Formula & System & Theory & Remark & Transition level above valence band (+1/0) [eV] \\
\hline
zinc blende ZnO & $\mathrm{N_{O}}$ defect & ML-hybrid DFT (HSE06) & further charges may be stable & 0.5 \\